Estimates, from a fitted model

# ML-estimated volume per atom [Å³]; ML-estimated melting temperature [kelvins]; ML-estimated thermal conductivity [W/(m K)]
InAl₂Br₈ is 34.1 420 0.60
Na₃BiSe₄ is 26.1 890 0.72
BGaH₉Si₆Br₃ is 17.72 460 1.97
Ba₄Fe₄Cd₃F₂₅ is 14.29 1100 1.61
Ba6TlH4OF is 27.6 1100 2.44
CsTi₃Br₃Cl₄ is 26.8 940 0.99
SrLaClO₂ is 20.0 2000 2.42
K₁₁YBr₂O₆ is 24.6 1100 1.42